ML-DFT (r2SCAN) gives ZnP₂N₄ (I-4, tetragonal) a hole mass of 1.7 m_e.
ML-DFT (r2SCAN) gives Mg₂CaSbN (P4/mmm, tetragonal) a bulk modulus of 75 GPa.